# Learned estimates of DFT results for materials that may not exist (not calculations)

With ML-DFT-r2SCAN, we obtain for tetragonal AgCuPS4 in I-4, tetragonal a plasma frequency ωp of 1.50 eV.

Calculations on Zn5GaSb in C2/m with ML-DFT-r2SCAN yield an E_f of 0.10 eV/atom.

With ML-DFT-r2SCAN, we obtain for orthorhombic YbInNi4B7 in Immm, orthorhombic a plasma frequency ωp of 2.55 eV.

Calculations on monoclinic K3CeAc2S6 in C2/m, monoclinic with ML-DFT-HSE06 yield a predicted energy band gap of 3.32 eV.

With ML-r2SCAN+rVV10, we obtain for amorphous 74.2PbO-25.8Nb2O5 (mol%) (remark: a learned potential made the glass) an energy of formation ΔEf of -2.17 eV/atom.

Calculations on amorphous aluminum hafnium zirconium oxynitride (Hf/(Al+Hf+Zr) = 0.4, Zr/(Al+Hf+Zr) = 0.2, N/(N+O) = 0.1) with ML-r2SCAN+rVV10 (remark: a learned potential made the glass) yield a ρ of 6.61 g/cm^3.

Calculations on a Mn_Ge center in tetragonal Be2GeSiP4 in I-4, tetragonal with ML-r2SCAN with HSE06 band edges (remark: further charges may be stable) yield a (+1/0) donor level above the valence band of 0.26 eV.

Calculations on monoclinic Ba3Sr2V3Co4O15 in Cm, monoclinic with ML-r2SCAN+U yield a shear modulus of elasticity of 57 GPa.

Calculations on monolayer SnS contacted by Y(0001) with ML-r2SCAN+rVV10 yield an unrelaxed interfacial cleavage energy of 4.32 J/m2.

Calculations on Mo2Tc in P42/mmc with ML-DFT-HSE06 yield a predicted energy band gap of 0.00 eV.

With ML-r2SCAN+rVV10 with HSE06 band edges, we obtain for Ti2C(110) on top of NaH(100) (remark: this method failed a lab check) an n-type Schottky barrier of 1.35 eV.

With ML-DFT-r2SCAN, we obtain for Li/Ir site exchange in tetragonal LiTi2Ir in P4/nmm, tetragonal (charge: 0) a formation energy of a close antisite pair of 1.07 eV.

Calculations on monoclinic Tl2Y2US6 in C2/m, monoclinic with ML-r2SCAN and r2SCAN+rVV10 yield an optical dielectric constant of 5.85.

Calculations on the TiAl(101)/TiSi2(111) (C49 structure) interface with ML-r2SCAN+rVV10 (remark: this method failed a lab check) yield an ideal work of separation of 3.16 J/m2.

Calculations on Ba4In3Pd2Au2 in Cmmm with ML-DFT-r2SCAN yield an E_f of -0.67 eV/atom.

With ML-DD-RSH-CAM, we obtain for a Mg_In center in triclinic ordered In0.5Ga1.5O3 in P-1, triclinic (remark: further charges may be stable) a (0/−1) acceptor level above the valence band of 2.10 eV.

Calculations on monoclinic C8H10Cl2MnN4O2 in C2/c, monoclinic with ML-DFT-HSE06 yield an optical dielectric constant of 2.80.

Calculations on tetragonal Cs2Zn2TiTe4 in P42/mcm, tetragonal with ML-r2SCAN+rVV10 yield a shear modulus of elasticity of 12.9 GPa.

Calculations on bilayer ZrTiTe4 with ML-r2SCAN+rVV10 (remark: this method failed a lab check) yield a W_sep of 0.343 J/m2.

With ML-r2SCAN+rVV10, we obtain for the Bi(0001)/W-ended WC(0001) (tungsten carbide type) interface (remark: this method failed a lab check) an ideal work of separation of 1.51 J/m2.

Calculations on amorphous 53.8Y2O3-30.8HfO2-15.4TiO2 (mol%) with ML-r2SCAN+rVV10 (remark: a learned potential made the glass) yield a Young's modulus of 121 GPa.

Calculations on V9NiB3O27 in R3 with ML-r2SCAN+U and PBEsol+U yield an ε(0) of 12.4.

With ML-DFT-r2SCAN, we obtain for Ca/Cu site exchange in monoclinic Ca7CuPt2O12 in C2, monoclinic (charge: 0) a formation energy of a close antisite pair of 0.13 eV.

Calculations on the monoclinic RbCuBr2 (010) surface in C2/c, monoclinic with ML-r2SCAN+rVV10 yield an ionization potential (IP) of 4.57 eV.